A fitted model's guesses for known or invented materials (not calculations)

## Ba₂HfTiSnS₆ (space group #65)
ML-r2SCAN results
energy of formation: -1.76 eV/atom

## MgCr3O10·H2O (space group Pnma)
ML-r2SCAN results
mean electron mass: 8.6 m_e

## In (space group I4/mmm), dilute Hf solute
ML-r2SCAN results
heat of solution from its element: 0.12 eV

## Sr₁₂Fe₂Sb₃N₇ (space group #15), point defect V_{N}
ML-DD-RSH-CAM results
remark: further charges may be stable
transition level above valence band (+1/0): 1.27 eV

## LaAlGa2O6 (space group P-1)
ML-r2SCAN results
remark: without LO-TO splitting
top optical phonon: 796 cm-1

## Zr₆PtGe₂ (space group #189)
ML-r2SCAN results
estimated band gap: 0.00 eV

## CaGaTaO₅ (space group #15), point defect V_{Ga}⁰, Ga-rich
ML-r2SCAN results
defect formation energy: 8.78 eV

## amorphous Al₂O₃ covered by largely disordered AlTl, with 4.5 O/nm² at the interface
ML-r2SCAN results
remark: a learned potential made the glass; this method failed a lab check
effective work function: 3.87 eV

## Cr₆AsP₂C₃ (space group #166)
ML-PBEsol results
estimated band gap: 0.00 eV

## LaY₄Mg (space group #123), (211)-oriented surface
ML-r2SCAN results
work function: 3.13 eV

## Sr₂Nb₂O₇(O₂) (space group #15), (311)-oriented surface, from the bulk band edges
ML-r2SCAN results
ionization energy: 6.38 eV

## EuGa₂I₆ (space group #146), (11-20)-oriented surface
ML-r2SCAN+rVV10 results
surface energy: 0.22 J/m2

## Sr₃CaV₁₂C₄N₁₂ (space group #164)
ML-r2SCAN results
shear modulus: 132 GPa

## Sb(0001) on a Ga-terminated 211 MAX-type Ti₂GaC(0001) substrate
ML-r2SCAN+rVV10 results
remark: this method failed a lab check
work of separation: 0.82 J/m²

## CaGeSiO₅ (space group #15), point defect Al_{Si}
ML-r2SCAN with HSE06 band edges results
remark: further charges may be stable
transition level above valence band (0/-1): 1.42 eV

## Pm-3m SrHg(100) on I-42m Ag2ZnSnS4(110)
ML-r2SCAN+rVV10 with HSE06 band edges results
remark: this method failed a lab check
electron barrier: 0.05 eV

## Hf₂CrAl₃ (space group #166), (0001)-oriented surface
ML-r2SCAN results
work function: 3.83 eV

## non-crystalline Si₀.₅₅Y₀.₂₄Ge₀.₂₁O₁.₈₈
ML-r2SCAN with HSE06's shift results
remark: a learned potential made the glass; this method failed a lab check
estimated Tauc gap: 5.88 eV

## Nd₅NbBiSb₃ (space group #193)
ML-PBEsol results
bulk modulus: 69 GPa

## Sr₄Se₃SF₄ (space group #12)
ML-HSE06 results
estimated band gap: 2.30 eV

## Y₄Hf₃ScGa₁₈Pt₆ (space group #123)
ML-r2SCAN results
estimated band gap: 0.00 eV

## CaLaMg₁₄ (space group #187), (La_Mg + Mg_La) defect complex, charge: 0
ML-r2SCAN results
energy to exchange two nearby atoms: 0.58 eV

## MgRu₂Se₈ (space group #1)
ML-r2SCAN+rVV10 results
remark: without LO-TO splitting
top optical phonon: 306 cm-1

## amorphous Al60Si30Sc10 oxynitride with 27% N
ML-r2SCAN+rVV10 results
remark: a learned potential made the glass
density: 3.06 g/cm³

## amorphous SiO2/HfO2 with an oxide layer of 75% Pm and 25% Gd
ML-r2SCAN results
remark: a learned potential made the glass; this method failed a lab check; the HfO2 is largely crystalline
threshold shift: -0.532 V

## PdS₂(001) deposited on Sr₃BiN(110)
ML-r2SCAN+rVV10 with HSE06 band edges results
valence offset (film less substrate): -0.67 eV

## a-Fe₀.₆₃Sr₀.₁₄P₀.₁₃B₀.₁
ML-r2SCAN results
remark: a learned potential made the glass
formation energy: -0.09 eV/atom

## NaLiNpS3 (space group P21/m)
ML-r2SCAN results
mean electron mass: 12.8 m_e

## non-crystalline P₀.₇₁C₀.₂₉ (2.523 g/cc)
ML-r2SCAN+rVV10 results
remark: a learned potential made the glass
Young's modulus: 142 GPa

## AlGe₈ (space group #166), point defect V_{Ge}⁰, Ge-rich
ML-r2SCAN results
defect formation energy: 2.08 eV

## Bi(0001) on an orthorhombic perovskite-type LaGaO₃(120) substrate
ML-r2SCAN+rVV10 results
remark: this method failed a lab check
work of separation: 0.38 J/m²

## Tl₂SrO₂ (space group #166)
ML-r2SCAN+rVV10 results
mean electron mass: 0.40 m_e